Estimates for ideal, clean interfaces

Al (100) on a TiW (111) [bcc (111)] substrate by ML-predicted r2SCAN+rVV10 -> work of interfacial separation 4 J m⁻²
LaSn3 (111) on a Co2MnSi (111) substrate by ML-predicted r2SCAN+rVV10 -> work of interfacial separation 2.97 J m⁻²
Sc2Si2O7 (110) on a Si (100) substrate by ML-predicted r2SCAN+rVV10 -> work of interfacial separation 0.69 J m⁻²
Pm-3m ScPt3(100) on P63/mmc LaSeF(10-12) by ML-predicted r2SCAN+rVV10 (remark: this method failed a lab check: work of separation) -> work of interfacial separation 1.68 J m⁻²